Estimates for ideal, clean interfaces

## ScAlN₂ (010) (Pmc2₁) [wurtzite (10-10)]/Ag₂BaSnS₄ (001) (I222) junction
ML-predicted r2SCAN+rVV10 results
work of interfacial separation: 1.53 J m⁻²

## Ba(110) on Al2SiO5(001) (andalusite structure)
ML-predicted r2SCAN+rVV10 results
remark: this method failed a lab check: a work of adhesion's change between two substrates
work of separation (WoS): 1.43 J m⁻²

## Nb₂₁S₈ (100) (I4/m)/InGaO₃ (0001) (P6₃/mmc) junction
ML-predicted r2SCAN+rVV10 results
remark: this method failed a lab check: work of separation
work of interfacial separation: 2.66 J m⁻²

## TiAl₃ (101) (I4/mmm)/LuIr₂ (111) (Fd3̄m) junction
ML-predicted r2SCAN+rVV10 results
work of interfacial separation: 4.5 J m⁻²

## C (111) (Fd3̄m)/Na₂S (110) (Fm3̄m) junction
ML-predicted r2SCAN+rVV10 results
work of interfacial separation: 1.01 J m⁻²

## P63/mmc NiSb(10-11) on Fm-3m ThP(100)
ML-predicted r2SCAN+rVV10 results
work of interfacial separation: 2.19 J m⁻²

## ZrGe₂ (021) (Cmcm)/C (0001) (P6₃/mmc) junction
ML-predicted r2SCAN+rVV10 results
work of interfacial separation: 0.42 J m⁻²

## NbN (101̄0) (P6̄m2)/La₄Ti₃O₁₂ (0001) (R3̄) junction
ML-predicted r2SCAN+rVV10 results
remark: this method failed a lab check: work of separation
work of interfacial separation: 0.77 J m⁻²

## HfN (100) (Fm3̄m)/PtO₂ (010) (Pnnm) junction
ML-predicted r2SCAN+rVV10 results
remark: this method failed a lab check: work of separation
work of interfacial separation: 4.58 J m⁻²

## Ti (0001) on top of N-terminated TaN (101̄2) (tungsten carbide structure)
ML-predicted r2SCAN+rVV10 results
remark: this method has passed no lab check, and failed one on pairs that react
work of separation (WoS): 4.83 J m⁻²

## Zr₃AlN (001) (Cmcm)/PbSe (100) (Fm3̄m) junction
ML-predicted r2SCAN+rVV10 results
remark: this method failed a lab check: work of separation
work of interfacial separation: 2 J m⁻²

## CrB₄ (001) (Pnnm)/BaPd (010) (Cmcm) junction
ML-predicted r2SCAN+rVV10 results
work of interfacial separation: 1.76 J m⁻²